Estimates, from a fitted model

Nominal ML-estimated fundamental band gap of Ga$_{6}$NiTe$_{10}$: 0.90 electron volts

RT ML-estimated linear thermal expansion coefficient of O$_{6}$SiTe$_{2}$ (P2$_{1}$/c): 13.5 ppm/K